Rough figures, taken from calculations and perturbed at random

* monoclinic HfO2, nearest-neighbor pair of Zr at a Hf site and C on the O site: approximate HSE06 +4/+3 thermodynamic level (from VBM) 2.52 eV
* C (space group Fd-3m), S occupying one C site paired with a single Sn atom replacing C at nearest-neighbour distance: approximate HSE06 (remark: S_C–Sn_C(0) has rearranged away from the named sites; the host may rearrange around S_C–Sn_C(0); S_C–Sn_C(0) may not be converged) thermodynamic charge transition level (+1/0) from the valence band 3.16 eV
* beta-Si3N4, O atom occupying a N site paired with a missing Si atom: approximate HSE06 (remark: the host may rearrange around O_N–v_Si(-1); O_N–v_Si can rearrange into a lower defect) -1/-3 charge-state transition energy above the VBM 2.28 eV
* α-quartz SiO2, substitutional Ga on the Si site immediately neighbouring interstitial Na: approximate HSE06 position of the +1/0 level above the VBM 0.45 eV
* bixbyite In2O3, complex of the N_O substitutional defect and the Al-on-In substitution at nearest-neighbour separation: approximate HSE06 +1/0 charge-state transition energy above the VBM 1.54 eV
* wurtzite AlN, Mg_Al-O_N pair: approximate HSE06 +1/0 ionization level above the VBM 0.21 eV
* wurtzite GaN, In_Ga-Li_Ga pair: approximate HSE06 ε(-1/-2) above the valence band maximum 1.66 eV
* HfZrO4 (space group Pc), scandium substituting for hafnium, an ordered alloy: approximate HSE06 location of ε(0/-1) above the valence band edge 0.64 eV
* 2H-WSe2 (space group P63/mmc), Cl_Se-Re_W pair: approximate HSE06 position of the +1/0 level above the VBM 1.31 eV
* 4H-SiC, single Mg atom replacing Si next to a single C interstitial: approximate HSE06 (remark: Mg_Si–C_i can rearrange into a lower defect) ε(-1/-2) above the valence band maximum 3.07 eV
* monoclinic ZrO2, Si occupying one Zr site as a nearest neighbour of one Y atom in place of a host Zr atom: approximate HSE06 (remark: the host may rearrange around Si_Zr–Y_Zr(+1)) transition level for +1/0 relative to the VBM 0.76 eV
* β-Ga2O3 (space group C2/m), C on O's site next to In on Ga's site: approximate HSE06 (remark: the host may rearrange around C_O–In_Ga(+2)) E(+3/+2) − E_VBM 2.7 eV